Estimates for ideal, clean interfaces

With estimated r²SCAN+rVV10, we obtain for Cmce CoGe2(110) on Pm-3m HoMg(110) a work of interfacial separation of 2.98 J/m^2.

With estimated r²SCAN+rVV10, we obtain for K₂Pt (110) with a TaB₂ (101̄1) overlayer (remark: this method failed a lab check: work of separation) a work of interfacial separation of 1.37 J/m^2.

With estimated r²SCAN+rVV10, we obtain for ZrRh₃ (110) with an Ag₃Sn (100) overlayer a work of interfacial separation of 3.13 J/m^2.

With estimated r²SCAN+rVV10, we obtain for Pm-3m NbO(100) on F-43m ScAuSn(100) (remark: this method failed a lab check: work of separation) a work of interfacial separation of 2.27 J/m^2.

With estimated r²SCAN+rVV10, we obtain for BeSe (100) with a Lu₂Ti₂O₇ (100) overlayer a work of interfacial separation of 1.21 J/m^2.

Calculations on Li₂Te (110) with a LaPt₂ (110) overlayer with estimated r²SCAN+rVV10 (remark: this method failed a lab check: work of separation) yield a work of interfacial separation of 0.98 J/m^2.

Calculations on IrF₃ (0001) with a WSe₂ (0001) overlayer with estimated r²SCAN+rVV10 yield a work of interfacial separation of 0.4 J/m^2.

With estimated r²SCAN+rVV10, we obtain for cubic GaN (110) with a Ga₂AsP (100) [zincblende (110)] overlayer a work of interfacial separation of 1.68 J/m^2.

Calculations on ZnAs (100) with a B₆O (011̄2) overlayer with estimated r²SCAN+rVV10 yield a work of interfacial separation of 2.36 J/m^2.

With estimated r²SCAN+rVV10, we obtain for MnO₂ (101) with a MgAu (111) overlayer (remark: this method failed a lab check: work of separation) a work of interfacial separation of 2.63 J/m^2.

With estimated r²SCAN+rVV10, we obtain for Pm-3m AuZn(100) on R3m Sb2TeSe2(0001) (remark: this method failed a lab check: work of separation) a work of interfacial separation of 0.7 J/m^2.

With estimated r²SCAN+rVV10, we obtain for SrS (100) with a Ti₂C (100) overlayer (remark: this method failed a lab check: work of separation) a work of interfacial separation of 0.96 J/m^2.

With estimated r²SCAN+rVV10, we obtain for LaPb₃ (100) with a TiN (100) overlayer a work of interfacial separation of 1.17 J/m^2.

Calculations on Re (101̄1) with a Ta₅N₆ (0001) overlayer with estimated r²SCAN+rVV10 yield a work of interfacial separation of 3.24 J/m^2.

With estimated r²SCAN+rVV10, we obtain for Sc₂C (0001) with a LiGa (111) overlayer a work of interfacial separation of 1.62 J/m^2.

With estimated r²SCAN+rVV10, we obtain for Nb₃Ge (100) with a Na (110) overlayer a work of interfacial separation of 1.24 J/m^2.

Calculations on I4/mmm Pa(110) on P63/mcm Hf5Al3N(0001) with estimated r²SCAN+rVV10 yield a work of interfacial separation of 4.05 J/m^2.

Calculations on Sr₃V₂O₈ (0001) with a Ba₃P₂O₈ (0001) overlayer with estimated r²SCAN+rVV10 yield a work of interfacial separation of 1.44 J/m^2.

Calculations on Fm-3m Cu(110) on I41/a SrMoO4(101) with estimated r²SCAN+rVV10 (remark: this method failed a lab check: work of separation) yield a work of interfacial separation of 0.76 J/m^2.

Calculations on Mo₃Ga (100) with a CuAl₂ (101) overlayer with estimated r²SCAN+rVV10 yield a work of interfacial separation of 4.32 J/m^2.

With estimated r²SCAN+rVV10, we obtain for TiN(001) on SnO2(110) (rutile structure) (remark: this method failed a lab check: a work of adhesion's change between two substrates) a work of separation (WoS) of 2.06 J/m^2.

Calculations on Te (101̄0) with an YbIn (110) overlayer with estimated r²SCAN+rVV10 (remark: this method failed a lab check: work of separation) yield a work of interfacial separation of 1.46 J/m^2.

With estimated r²SCAN+rVV10, we obtain for BaB₂Se₆ (001) with a NbP (103) overlayer (remark: this method failed a lab check: work of separation) a work of interfacial separation of 0.4 J/m^2.

Calculations on MnIr (112) with a β-Co (110) overlayer with estimated r²SCAN+rVV10 yield a work of interfacial separation of 4.4 J/m^2.

With estimated r²SCAN+rVV10, we obtain for NiSi (001) with a Ni₂B (101) overlayer a work of interfacial separation of 4.11 J/m^2.

Calculations on CaAl₄O₇ (111̄) with an AlGaN₂ (110) [wurtzite (10-10)] overlayer with estimated r²SCAN+rVV10 yield a work of interfacial separation of 2.85 J/m^2.

Calculations on NaF (100) with a Li (100) overlayer with estimated r²SCAN+rVV10 (remark: this method failed a lab check: work of separation) yield a work of interfacial separation of 0.46 J/m^2.

With estimated r²SCAN+rVV10, we obtain for ScNi₂ (111) with a NbGe₂ (0001) overlayer a work of interfacial separation of 4.31 J/m^2.

With estimated r²SCAN+rVV10, we obtain for CoB (110) with a tetragonal MoO₂ (100) overlayer a work of interfacial separation of 1.95 J/m^2.

Calculations on V₆Si₅ (110) with a TiSi₂ (010) [Fddd] overlayer with estimated r²SCAN+rVV10 yield a work of interfacial separation of 3.58 J/m^2.

Calculations on Ge (100) with a HfW₂ (100) overlayer with estimated r²SCAN+rVV10 (remark: this method failed a lab check: work of separation) yield a work of interfacial separation of 3.77 J/m^2.

With estimated r²SCAN+rVV10, we obtain for SrZn₂As₂ (101̄1) with a LaSeF (101̄0) overlayer a work of interfacial separation of 0.49 J/m^2.